Estimates, from a fitted model

For each compound: ML-estimated Poisson's ratio; ML-estimated bulk modulus [GPa]; ML-estimated melting temperature [kelvins]; ML-estimated thermal conductivity [W/(m K)]
InH₁₃C₄O₂, 0.30, 9.8, 356, 2.09
La₃CuSnSe₇ (lanthanum copper tin selenide), 0.29, 53, 1457, 0.75
Co1.94Ir0.1Fe1.07Al0.89, 0.28, 204, 1592, 67
LiMg4N3O12, 0.26, 67, 957, 2.94
Zr0.87Sc0.13O1.9009, 0.31, 185, 2392, 2.76
SbCl₄.₉F₀.₁, 0.28, 7.8, 281, 1.00
intermetallic Al₃Re₅, 0.28, 266, 2422, 33.1
Ca0.92N4Sb9.6Sn2.4, 0.29, 45.9, 830, 2.44
Si2P2O (space group Cmc21), 0.21, 45.3, 1510, 10.8
C0.97Sn0.03, 0.12, 306, 2007, 445
intermetallic Al₀.₈Co₆.₃₂W₀.₈₅₃₆Mo₀.₀₂₆₄, 0.29, 209, 1545, 20.3
Yb₃Nd₆Ga₅O₂₁ (ytterbium neodymium gallium oxide), 0.29, 153, 2218, 3.66
Lu₂Mo₂O₉ (lutetium molybdenum oxide), 0.33, 119, 1750, 3.46
intermetallic Ni₀.₁Au₀.₉, 0.41, 169, 1198, 110
Cr₄Si₁.₅Sb₁₀.₅, 0.24, 77, 1053, 2.55
BaH₂N₂Nd₂O₈, 0.32, 61, 1098, 1.30
V₂Ti₂NO₃, 0.28, 205, 2283, 6.9
CsAg₂ZnF₅ (cesium silver zinc fluoride), 0.36, 47.6, 894, 0.73
SrCa₄Cu₂C₄ (strontium calcium copper carbide), 0.28, 55, 1317, 3.31
BaK₂H₁₃N₃, 0.26, 15.5, 573, 1.50
Cr₃Fe₅O₁₂ (chromium iron oxide) (space group Ia3̄d), 0.31, 180, 1882, 8.0
Hf₆AlHgN₄ (hafnium aluminum mercury nitride), 0.26, 197, 2413, 10.0
C₆H₆NO, 0.33, 12.2, 454, 2.54
YRbN₄O₁₂, 0.31, 24.9, 669, 1.56